A fitted model's guesses for real and hypothetical materials.

When fcc platinum(111) grown on cubic titanium carbide (100) is calculated with ML-r2SCAN+rVV10 (remark: this method failed a lab check), the work of separation is 3.43 J/m².
When α-V3S(110) grown on trigonal titanium ditelluride (0001) is calculated with ML-r2SCAN+rVV10 (remark: this method failed a lab check), the work of separation is 1.33 J/m².
We ran ML-r2SCAN+rVV10 on tetragonal Zr3GeO8(001) grown on yttrium arsenide (100) (Fm-3m) (remark: this method failed a lab check) and found that its work of separation is 1.25 J/m².
We ran ML-r2SCAN+rVV10 on bcc lithium(100) grown on rhombohedral Bi2Te2Se(0001) (remark: this method failed a lab check) and found that its work of separation is 1.15 J/m².
We ran ML-r2SCAN+rVV10 on cubic SiC2N4(110) grown on tetragonal copper gallium telluride (110) (remark: this method failed a lab check) and found that its work of separation is 0.34 J/m².
We ran ML-r2SCAN+rVV10 on P63/mmc Zn(0001) on Pnnm InS(010) (remark: this method failed a lab check) and found that its work of separation is 0.74 J/m².
We ran ML-r2SCAN+rVV10 on rhombohedral thorium(IV) nitride (0001) grown on tetragonal AlInP2(112) [zincblende (110)] (remark: this method failed a lab check) and found that its work of separation is 1.39 J/m².
When cubic cadmium telluride (110) grown on rhombohedral zinc hexafluorostannate (01-12) is calculated with ML-r2SCAN+rVV10 (remark: this method failed a lab check), the work of separation is 0.30 J/m².